## ScGe3 (Cmcm)
ML-r2SCAN results
density: 5.9 g/cm³

## Co3Fe3Pr3Sm3Y2 (Cmcm)
ML-r2SCAN results
mean sound speed: 1.9 km/s

## BiCrGeO6 (P42nm)
ML-r2SCAN+U results
mean phonon frequency: 391 cm-1

## Mg5Ga2 on Si(001)
ML-r2SCAN with HSE06 band edges results
remark: this method failed a lab check
hole barrier: 0.8 eV

## Ni2Pt3Sr (P6/mmm)
ML-r2SCAN results
unscreened plasma energy of free electrons: 4.3 eV

## divanadium pentoxide (C2/c)
ML-r2SCAN results
magnetisation: 0.01 T

## Al2In16O30Si4Y (C2)
ML-r2SCAN results
cohesive energy: 5.0 eV/atom

## Pt5S (F-43m)
ML-r2SCAN results
interband ε2 (1.25 eV): 43